Surrogate-model predictions

surrogate HSE06 gives the first-neighbour pair formed by an extra Ni atom between lattice sites and Ba at a site normally held by Hf in monoclinic HfO2 (remark: shallow levels aren't counted) a location of ε(-1/-2) above the valence band edge of 3.72 eV.